Estimates for ideal, clean interfaces

Compound & Functional & Remark & Work of separation [J m-2] \\
\hline
BiCuS$_{2}$(001) (Pnma) grown on Li$_{3}$N(10$\bar{1}$0) (P6/mmm) & ML-r2SCAN+rVV10 & - & 0.75 \\
PtAl(100) (P2$_{1}$3) grown on PbSe(100) (Fm$\bar{3}$m) & ML-r2SCAN+rVV10 & this method failed a lab check: work of separation & 1.07 \\
GdTaO$_{4}$(001) (P2/c) grown on AlGa$_{3}$N$_{4}$(010) (Cm) [wurtzite (11-20)] & ML-r2SCAN+rVV10 & - & 2.52 \\
WB(112) (I4$_{1}$/amd) grown on MgSe$_{2}$(100) (Pa$\bar{3}$) & ML-r2SCAN+rVV10 & this method failed a lab check: work of separation & 1.46 \\
YGa$_{2}$(11$\bar{2}$0) (P6/mmm) grown on TiH$_{2}$(101) (I4/mmm) & ML-r2SCAN+rVV10 & - & 1.82 \\
HfGe$_{2}$(010) (Cmcm) grown on FePt(100) (P4/mmm) & ML-r2SCAN+rVV10 & - & 3.99 \\
TaIr$_{3}$(100) (Pm$\bar{3}$m) grown on Ti$_{2}$GaN(0001) (P6$_{3}$/mmc) & ML-r2SCAN+rVV10 & - & 6.27 \\
MnF$_{2}$(100) (P4$_{2}$/mnm) grown on AlF$_{3}$(0001) (R$\bar{3}$c) & ML-r2SCAN+rVV10 & - & 1 \\
NiSi$_{2}$(110) (Fm$\bar{3}$m) grown on HfRu(100) (Pm$\bar{3}$m) & ML-r2SCAN+rVV10 & - & 4.29 \\
HfSi(001) (Pnma) grown on SrCaGe(100) (Pnma) & ML-r2SCAN+rVV10 & this method failed a lab check: work of separation & 1.13 \\
Au(110) (Fm$\bar{3}$m) grown on RbHoS$_{2}$(0001) (R$\bar{3}$m) & ML-r2SCAN+rVV10 & this method failed a lab check: work of separation & 0.4 \\
Mo(110) deposited on N-terminated Ti$_{3}$AlN(111) & ML-r2SCAN+rVV10 & this method has passed no lab check, and failed one on pairs that react & 4.55 \\
Im-3m Ta(110) on Pnma CaZrO3(100) & ML-r2SCAN+rVV10 & this method failed a lab check: work of separation & 2.25 \\
ZrSi$_{2}$(010) (Cmcm) grown on Ta$_{2}$Se$_{3}$(10$\bar{1}$) (P2$_{1}$/m) & ML-r2SCAN+rVV10 & - & 1.79 \\
Mo(110) deposited on CeO$_{2}$(110) & ML-r2SCAN+rVV10 & this method failed a lab check: a work of adhesion's change between two substrates & 2.27 \\
TaSi$_{2}$(10$\bar{1}$0) (P6$_{4}$22) grown on Tm(0001) (P6$_{3}$/mmc) & ML-r2SCAN+rVV10 & - & 3.63 \\
Li$_{2}$PdO$_{2}$(011) (Immm) grown on Cs$_{2}$PtC$_{2}$(10$\bar{1}$0) (P$\bar{3}$m1) & ML-r2SCAN+rVV10 & - & 0.33 \\
Ti$_{3}$O(10$\bar{1}$0) (P$\bar{3}$1c) grown on Ti$_{2}$AlN(0001) (P6$_{3}$/mmc) & ML-r2SCAN+rVV10 & - & 3.56 \\
BaTiO$_{3}$(100) (P4mm) grown on MnTe(10$\bar{1}$0) (P6$_{3}$/mmc) & ML-r2SCAN+rVV10 & - & 0.53 \\
ZnWO$_{4}$(010) (P2/c) grown on CrSBr(001) (Pmmn) & ML-r2SCAN+rVV10 & - & 0.24 \\
I4/mcm CuAl2(110) on P21/m MoTe2(001) & ML-r2SCAN+rVV10 & - & 0.7 \\
Fm-3m Rh2P(100) on P6/mmm LaZn5(0001) & ML-r2SCAN+rVV10 & - & 4.09 \\
Co$_{2}$B(110) (I4/mcm) grown on Cu$_{2}$GeTe$_{3}$(121) (Imm2) & ML-r2SCAN+rVV10 & - & 2.87 \\
ZrTe(10$\bar{1}$0) (P$\bar{6}$m2) grown on BiInO$_{3}$(110) (Pna2$_{1}$) & ML-r2SCAN+rVV10 & this method failed a lab check: work of separation & 0.41 \\